# A fitted model's guesses for possibly hypothetical materials (not calculations)

We ran ML-r2SCAN on Fe10Si15B2Ru4Pt5 (space group Pmm2) and found that its T_lum (film thickness 10 nm) is 25.4 %.

We ran ML-r2SCAN on Mg8PtIn2 (space group Immm) and found that its T_lum (film thickness 10 nm) is 13.3 %.

When Ca2Ni3MnGe4 (space group P-4m2) is calculated with ML-r2SCAN, the T_lum (film thickness 10 nm) is 37.4 %.

When Mg2SbN (space group R-3m) is calculated with ML-r2SCAN, the T_lum (film thickness 10 nm) is 54.9 %.